Machine-learning estimates, not calculations

1. HfO2 (space group Pca21), N on O's site next to P on O's site: ML-estimated HSE06 hybrid DFT binding energy for N$_\text{O}$ (q = -1) + P$_\text{O}$ (q = +3) → (N$_\text{O}$-P$_\text{O}$) (q = +2) (energy released on pairing) 2.34 eV
2. m-ZrO$_2$, Ca dopant on a Zr site neighboring Cl in an interstitial position (Ca$_\text{Zr}$–Cl$_\text{i}$): ML-estimated HSE06 hybrid DFT binding energy for Fermi level at the host's own trapped hole's level (energy released on pairing) 0.73 eV